Machine-learning estimates, not calculations

monoclinic hafnia [P2_1/c, no. 14], aluminum–nitrogen complex (Al_Hf–N_i) by estimated hybrid DFT (HSE06) -> pair binding energy (positive = bound) for Al_Hf^{-} + N_i^{-} → (Al_Hf–N_i)^{2-} 0.33 eV
3C-SiC [F-43m], interstitial F next to interstitial Li by estimated hybrid DFT (HSE06) -> pair binding energy (positive = bound) for F_i^{+} + Li_i^{+} → (F_i–Li_i)^{2+} 0.15 eV